Calculated results with some random noise added

We ran approximate HSE06 on a magnesium substitutional on hafnium paired with a nitrogen substitutional on oxygen in hafnium zirconate (Pc, monoclinic) (atomically ordered alloy) (remark: the host may rearrange around Mg_Hf–N_O(0)) and found that its (0/1-) defect level below the bottom of the conduction band is 3.18 eV.